{"formula": "GaV3S9", "sg": "C2/c, no. 15", "xc": "ML-r2SCAN+U", "estimated band gap [eV]": 0.59}
{"formula": "Hf (10-10)–BiOCl monolayer interface", "xc": "ML-r2SCAN+rVV10", "rigid work of separation [J m-2]": 3.15}
{"formula": "amorphous SiO2/HfO2 with an oxide layer of 75% V and 25% Na", "xc": "ML-r²SCAN", "remark": "a learned potential made the glass; this method failed a lab check; the HfO2 is largely crystalline", "change in threshold voltage [V]": -0.726}
{"formula": "BaRh2O4", "sg": "Fd-3m, no. 227", "case": "(111) facet, from the bulk band edges", "xc": "ML-r²SCAN", "ionization potential [eV]": 2.18}
{"formula": "ZnSe/InAs on a (001) InAs0.4375P0.5625 substrate", "xc": "ML-HSE06 + SOC", "remark": "this method failed a lab check", "VBO (ZnSe relative to InAs) [eV]": -0.70}
{"formula": "WRhPt", "sg": "Imm2, no. 44", "case": "one tungsten and one rhodium atom with their lattice sites swapped, charge: 0", "xc": "ML-r²SCAN", "E_f (close antisite pair) [eV]": 1.04}
{"formula": "Sr4Mg7ZnSb7P", "sg": "P-3m1, no. 164", "xc": "ML-r2SCAN+rVV10", "m_e* [m_e]": 0.36}
{"formula": "Sr29La2O32", "sg": "I4/mmm, no. 139", "xc": "ML-r2SCAN+rVV10, without spin-orbit coupling, over all directions", "m_e* [m_e]": 0.58}
{"formula": "KZnGaSbAs", "sg": "Pnma, no. 62", "case": "(010) facet", "xc": "ML-r2SCAN+rVV10", "ionization potential [eV]": 3.55}
{"formula": "V3GaAl12", "sg": "P-3, no. 147", "xc": "ML-r²SCAN", "G-modulus [GPa]": 78}
{"formula": "CaTi4N6", "sg": "Cmcm, no. 63", "case": "(111) facet", "xc": "ML-r²SCAN", "surface energy [J m-2]": 1.49}
{"formula": "glassy Ga0.75Sb0.25", "xc": "ML-r2SCAN+rVV10", "remark": "a learned potential made the glass", "mass per unit volume [g/cm^3]": 5.77}